| compound | space group | case | method | remark | result |
|---|---|---|---|---|---|
| Fm-3m Ar(111) on I-42m Cu2ZnGeSe4(101) | - | - | ML-r2SCAN+rVV10 | this method failed a lab check | work of separation W_sep 0.12 J/m² |
| orthorhombic Ho₃Ni₂Ga₃ | #63 | - | ML-r2SCAN | - | compression modulus 91 GPa |
| Er5As4Te | Immm | - | ML-r2SCAN+rVV10 | - | enthalpy of formation -1.78 eV/atom |
| glassy Co₇₅Zn₁₄Ga₄B₇ | - | - | ML-r2SCAN | a learned potential made the glass; the modulus is about 15% above a fully relaxed glass's | Young's modulus 136 GPa |
| triclinic Tl₃SiTe₃ | #2 | - | ML-r2SCAN | - | compression modulus 15.0 GPa |
| amorphous As27Ga23S42Se8 | - | - | ML-HSE06 | a learned potential made the glass | predicted electronic band gap ignoring tail states 2.32 eV |
| AgLaOS (001)/strontium orthotitanate (001) stack | - | - | ML-r2SCAN+rVV10 with HSE06 band edges | - | valence band offset Ev(AgLaOS) − Ev(Sr₂TiO₄) 1.17 eV |
| P-3m1 SrMg2Sb2(0001) on Fm-3m PbS(100) | - | - | ML-r2SCAN+rVV10 with HSE06 band edges | - | valence band offset Ev(SrMg₂Sb₂) − Ev(PbS) 0.38 eV |
| monoclinic Cs₂Mo₅O₁₆ | #15 | (0 0 1) slab | ML-r2SCAN | - | ionization energy 7.15 eV |
| Mg3CdTe4 | P-43m | (100) surface | ML-RPBE | - | energy of adsorption of OH (GGA-RPBE) 0.42 eV |
| hexagonal Ba₅CuAs₃ | #193 | point defect V(As) | ML-DD-RSH-CAM | further charges may be stable | transition level ε(+1/0) measured from the VBM 0.79 eV |
| monoclinic CrHfTiO₇ | #13 | neutral point defect V(O), oxygen-rich environment | ML-r2SCAN+rVV10 | - | defect formation energy 1.93 eV |